## NiMoO4 (nickel(II) molybdate) in Cmcm
ML-r2SCAN+U results
ΔE to next CB (same spin): 0.0 eV

## CsLuMnO3 in Cmcm
ML-r2SCAN+U results
ΔE to next CB (same spin): 0.8 eV